Estimates for ideal, clean interfaces

[ML-predicted r2SCAN+rVV10] tetragonal La2O2Te(101) with a hexagonal ThNi2(0001) overlayer (remark: this method failed a lab check: work of separation): interface separation energy = 1.2 J/m^2
[ML-predicted r2SCAN+rVV10] hexagonal Ho(0001) with an orthorhombic CoGe2(110) overlayer: interface separation energy = 3.6 J/m^2
[ML-predicted r2SCAN+rVV10] cubic ScAs(100) with a cubic HfC(100) overlayer: interface separation energy = 1.1 J/m^2
[ML-predicted r2SCAN+rVV10] trigonal Nd2O3(01-11) with a cubic GaP(111)B overlayer: interface separation energy = 1.2 J/m^2
[ML-predicted r2SCAN+rVV10] cubic Si(111) with a cubic LiGa(111) overlayer (remark: this method failed a lab check: work of separation): interface separation energy = 1.9 J/m^2
[ML-predicted r2SCAN+rVV10] Pm-3m HfIr3(111) on Fm-3m K2SiF6(111) (remark: this method failed a lab check: work of separation): interface separation energy = 0.6 J/m^2
[ML-predicted r2SCAN+rVV10] orthorhombic YScO3(001) with an orthorhombic MoO3(100) overlayer: interface separation energy = 0.8 J/m^2
[ML-predicted r2SCAN+rVV10] Si-terminated Mo3Si(110) (A15 structure) covered by TiN(001) (remark: this method has passed no lab check, and failed one on pairs that react): work of interfacial separation per unit area = 1.7 J/m^2